Estimated by a model fitted to DFT

ML-HSE06 run on monoclinic HfO2, Sc_Hf-Ta_Hf complex finished: binding energy (positive if they attract) (Sc_Hf(-1) + Ta_Hf(0) → Sc_Hf–Ta_Hf(-1)) = 0.06 eV
ML-estimated HSE06 run on β-Ga2O3, fluorine substituting for oxygen paired with a gallium interstitial finished: binding energy, neutral complex from neutral partners = 0.32 eV
surrogate HSE06 run on rutile SnO2, Mn_i interstitial beside substitutional Ba on the Sn sublattice finished: energy released by the reaction Ba_Sn(0) + Mn_i(+3) → Ba_Sn–Mn_i(+3) = 2.24 eV
ML-estimated HSE06 run on Hf0.5Zr0.5O2 in hafnia's polar orthorhombic form, with Hf and Zr in alternate (001) planes, Na_Hf-Mn_i pair finished: stabilization energy of the pair in Na_Hf(-3) + Mn_i(0) → Na_Hf–Mn_i(-3) = 0.51 eV
ML-HSE06 run on crystalline InGaZnO4, with Ga and Zn ordered in rows, single Re atom replacing Ga with Re on the Ga sublattice as its nearest neighbour finished: binding energy of the pair in charge state +6 = -2.07 eV
estimated HSE06 run on wurtzite GaN, extra, interstitial Cu atom beside Sb replacing a Ga atom finished: binding energy (positive if they attract) (Sb_Ga(+2) + Cu_i(+1) → Sb_Ga–Cu_i(+3)) = -0.88 eV
estimated HSE06 run on 4H-SiC, Cl_C substitution paired with S at a Si site finished: neutral binding energy = 2.29 eV
estimated HSE06 run on silicon, substitutional B on the Si sublattice paired with Li at a Si site finished: binding energy (positive if they attract) (B_Si(-1) + Li_Si(+1) → B_Si–Li_Si(0)) = 0.81 eV
ML-predicted HSE06 run on α-Al2O3, Cl at a site normally held by O paired with Fe at a site normally held by Al at nearest-neighbour distance finished: binding energy (attraction positive) for Cl_O(+1) + Fe_Al(-1) → Cl_O–Fe_Al(0) = 1.04 eV
surrogate HSE06 run on wurtzite AlN, complex of a C_i interstitial and interstitial hydrogen finished: binding energy at E_F = mid-gap = 1.79 eV
ML-HSE06 run on ZB InP, missing In atom beside Na on the In site finished: pair binding energy (Na_In(-2) + v_In(-2) → Na_In–v_In(-4)) = -0.71 eV
ML-HSE06 run on α-quartz SiO2, nearest-neighbour configuration of F substituting for O and substitutional Te on the O site finished: complex binding energy for total charge -1 = 1.35 eV
estimated HSE06 run on β-Si3N4 (P63/m), single Zr atom replacing Si and the Ga_Si substitutional defect side by side finished: complex binding energy, Ga_Si(-1) + Zr_Si(-1) → Ga_Si–Zr_Si(-2) = -0.6 eV
surrogate HSE06 run on cubic GaAs, nearest-neighbor pair of Ta on the Ga site and Sb on the Ga site finished: energy lowering upon pairing, Sb_Ga(+2) + Ta_Ga(0) + e⁻ → Sb_Ga–Ta_Ga(+1) = 0.22 eV
ML-HSE06 run on monoclinic ZrO2, nearest-neighbor pair of Te in place of one O atom and Sc replacing a Zr atom finished: binding energy (positive if they attract) (Sc_Zr(-1) + Te_O(+4) → Sc_Zr–Te_O(+3)) = 1.67 eV
ML-HSE06 run on zinc-blende SiGe, C occupying one Si site and the Ga_Si substitutional defect side by side, an ordered alloy finished: binding energy (positive if they attract) (C_Si(0) + Ga_Si(-1) → C_Si–Ga_Si(-1)) = 0.09 eV